{"formula": "BiCu2Rb4Sb", "sg": "Amm2, orthorhombic", "xc": "ML-r2SCAN+rVV10 and r2SCAN", "mean longitudinal polar phonon [meV]": 12.0}
{"formula": "ZnNa2F4", "sg": "Pbam, orthorhombic", "xc": "ML-r2SCAN", "mean longitudinal polar phonon [meV]": 48.1}
{"formula": "PdNa2F6", "sg": "P-3m1, trigonal", "xc": "ML-r2SCAN", "mean longitudinal polar phonon [meV]": 37.1}
{"formula": "Ga2CuAgTe2Se2", "sg": "C2, monoclinic", "xc": "ML-r2SCAN+rVV10 and r2SCAN", "mean longitudinal polar phonon [meV]": 24.8}